Surrogate-model predictions

According to ML-HSE, Zn on Ge's site next to interstitial Be in zinc-blende SiGe (F-43m) (an ordered alloy) has a pair binding energy (> 0 is attractive) for (Zn_Ge-Beᵢ)⁰ from Zn_Ge²⁻ + Beᵢ²⁺ of 1.75 eV. At the ML-HSE level, interstitial hydrogen adjacent to the silicon self-interstitial in silicon-I shows a pair binding energy (> 0 is attractive) for (Hᵢ-Siᵢ)⁺ from Hᵢ⁺ + Siᵢ⁰ of 2.53 eV. According to ML-predicted HSE, an arsenic substitutional on indium adjacent to a zinc substitutional on indium in zinc-blende indium(III) phosphide (F4̄3m) has a pair binding energy (> 0 is attractive) for (As_In-Zn_In)⁺ from As_In²⁺ + Zn_In⁻ of 0.59 eV. At the ML-estimated HSE level, a monovacancy adjacent to interstitial chromium in diamond (carbon) shows a pair binding energy (> 0 is attractive) for (Va_C-Crᵢ)²⁻ from Va_C⁻ + Crᵢ⁻ of 7.87 eV. At the ML-HSE level, a carbon substitutional on nitrogen adjacent to interstitial lithium in Si₂N₂O (disilicon dinitride oxide) (Cmc2₁) shows a pair binding energy (> 0 is attractive) for (C_N-Liᵢ)²⁻ from C_N⁻ + Liᵢ⁻ of -0.36 eV. According to ML-estimated HSE, an iron substitutional on aluminum adjacent to a nitrogen substitutional on oxygen in theta-aluminum oxide has a pair binding energy (> 0 is attractive) for (Fe_Al-N_O)³⁺ from Fe_Al⁺ + N_O²⁺ of 0.16 eV. According to surrogate HSE, a manganese substitutional on aluminum adjacent to interstitial potassium in w-aluminum nitride has a pair binding energy (> 0 is attractive) for neutral defects of 4.2 eV. According to ML-HSE, a zirconium substitutional on yttrium adjacent to interstitial iron in C-type yttria has a pair binding energy (> 0 is attractive) for neutral defects of 0.41 eV. At the estimated HSE level, a barium substitutional on boron adjacent to a phosphorus substitutional on boron in BN (boron nitride) (F4̄3m) shows a pair binding energy (> 0 is attractive) for (Ba_B-P_B)³⁺ from Ba_B⁺ + P_B²⁺ of -0.64 eV. At the estimated HSE level, Cl on O's site next to Se on O's site in monoclinic ZrO2 (P21/c) shows a pair binding energy (> 0 is attractive) for (Cl_O-Se_O)⁰ from Cl_O⁰ + Se_O⁰ of 0.41 eV. According to ML-predicted HSE, a strontium substitutional on lanthanum adjacent to a titanium substitutional on lanthanum in A-type lanthana has a pair binding energy (> 0 is attractive) for (Sr_La-Ti_La)²⁻ from Sr_La⁻ + Ti_La⁻ of 0.07 eV. At the ML-estimated HSE level, a fluorine substitutional on oxygen adjacent to a phosphorus substitutional on hafnium in polar orthorhombic hafnia (Pca2₁) shows a pair binding energy (> 0 is attractive) for Fermi level at the conduction band minimum of 1.75 eV.